Values estimated by a neural network for known or invented materials (not simulated directly)

* beryllium hafnium nitride (Be4HfN4) [P2/c, #13], Ga_{Be}, defect formation energy minimized over growth conditions: ML-r2SCAN with HSE06 band edges (remark: further charges may be stable) formation energy with the Fermi level at midgap 0.83 eV
* Sb2TeSe2 [R3m, #160], Te_{i}, defect formation energy minimized over growth conditions: ML-r2SCAN+rVV10 with HSE06 band edges (remark: further charges may be stable) formation energy with the Fermi level at midgap 1.97 eV
* ZnBe3Te4 [P-4m2], interstitial H: an ML model of the study of a defect (r2SCAN, against HSE06's band edges) (remark: further charges may be stable) defect formation enthalpy at mid-gap EF under the growth conditions most favourable to the defect 1.64 eV
* rubidium aluminum antimonide (Rb3AlSb2) [P1, #1], C_{Sb}, defect formation energy minimized over growth conditions: ML-r2SCAN with HSE06 band edges (remark: further charges may be stable) formation energy with the Fermi level at midgap 3.42 eV
* Al5As3S3 [Pna21], C on As's site: an ML model of the study of a defect (r2SCAN+rVV10, against HSE06's band edges, with one trapped carrier's self-interaction removed) (remark: further charges may be stable) defect formation enthalpy at mid-gap EF under the growth conditions most favourable to the defect 1.04 eV
* InAl2P3 [Cc], interstitial Mg: an ML model of the study of a defect (r2SCAN, against HSE06's band edges) (remark: further charges may be stable) defect formation enthalpy at mid-gap EF under the growth conditions most favourable to the defect 2.01 eV
* CuVO3 [R-3], Rh on V's site: an ML model of the study of a defect (r2SCAN, against HSE06's band edges) (remark: further charges may be stable) defect formation enthalpy at mid-gap EF under the growth conditions most favourable to the defect 1.33 eV
* indium tantalum chloride (In2Ta3Cl9) [C2/m, #12], V_{In}, defect formation energy minimized over growth conditions: ML-r2SCAN+rVV10 with HSE06 band edges (remark: further charges may be stable) formation energy with the Fermi level at midgap -0.33 eV
* Ga2PbSi2O8 [C2/c, #15], Ag_{i}, defect formation energy minimized over growth conditions: ML-r2SCAN with HSE06 band edges (remark: further charges may be stable) formation energy with the Fermi level at midgap 1.29 eV
* CdCu2SiSeS3 [Cm, #8], Cr_{Cu}, defect formation energy minimized over growth conditions: ML-r2SCAN with HSE06 band edges (remark: further charges may be stable) formation energy with the Fermi level at midgap 1.46 eV
* Mg4Si3GeAs2P6 [P-42_1m, #113], H_{i}: an ML model of the study of a defect (r2SCAN, against HSE06's band edges) (remark: further charges may be stable) defect formation enthalpy at mid-gap EF under the growth conditions most favourable to the defect 1.19 eV
* nickel palladium fluoride (NiPdF6) [P3m1, #156], V_{Ni}, defect formation energy minimized over growth conditions: ML-r2SCAN with HSE06 band edges (remark: further charges may be stable) formation energy with the Fermi level at midgap 2.77 eV
* ordered Hg0.5Mg0.5S [P-4m2, #115], Br_{S}, defect formation energy minimized over growth conditions: ML-r2SCAN with HSE06 band edges (remark: further charges may be stable) formation energy with the Fermi level at midgap 0.08 eV
* VCa2O4Cl [Pbcm, #57], Li_{i}: an ML model of the study of a defect (r2SCAN, against HSE06's band edges) (remark: further charges may be stable) defect formation enthalpy at mid-gap EF under the growth conditions most favourable to the defect -0.46 eV
* cadmium beryllium selenide (CdBe2Se3) [Fdd2, #43], As_{Se}, defect formation energy minimized over growth conditions: ML-r2SCAN with HSE06 band edges (remark: further charges may be stable) formation energy with the Fermi level at midgap 0.41 eV
* lanthanum yttrium oxide (La3YO6) [R-3, #148], H_{i}: an ML model of the study of a defect (r2SCAN, against HSE06's band edges) (remark: further charges may be stable) defect formation enthalpy at mid-gap EF under the growth conditions most favourable to the defect 0.80 eV
* InAl3As4 [P-43m], interstitial F, in the growth that favours it most: ML-r2SCAN with HSE06 band edges (remark: further charges may be stable) formation energy with the Fermi level at midgap 1.50 eV
* MgHgCd2Se4 [I-42m], Li on Hg's site, in the growth that favours it most: ML-r2SCAN+rVV10 with HSE06 band edges (remark: further charges may be stable) formation energy with the Fermi level at midgap 0.35 eV
* SrY2O4 [Cmcm], Mn on Y's site, in the growth that favours it most: ML-r2SCAN with HSE06 band edges (remark: further charges may be stable) formation energy with the Fermi level at midgap 1.14 eV
* In2ZnSe2S2 [P1, #1], In_{Zn}, defect formation energy minimized over growth conditions: ML-r2SCAN+rVV10 with HSE06 band edges (remark: further charges may be stable) formation energy with the Fermi level at midgap -0.26 eV
* ordered ZnSe0.5S0.5 [R3m, #160], V_{S}, defect formation energy minimized over growth conditions: ML-r2SCAN with HSE06 band edges (remark: further charges may be stable) formation energy with the Fermi level at midgap 2.03 eV
* Sc6SeO12 [R-3, #148], Se_{i}, defect formation energy minimized over growth conditions: ML-r2SCAN with HSE06 band edges (remark: further charges may be stable) formation energy with the Fermi level at midgap 5.54 eV
* barium gallium nitride (Ba3Ga2N4) [C2/c, #15], Ga_{Ba}, defect formation energy minimized over growth conditions: ML-r2SCAN with HSE06 band edges (remark: further charges may be stable) formation energy with the Fermi level at midgap 2.06 eV
* ZnO [P63mc], interstitial Ag: an ML model of the study of a defect (r2SCAN, against HSE06's band edges) (remark: further charges may be stable) defect formation enthalpy at mid-gap EF under the growth conditions most favourable to the defect 3.14 eV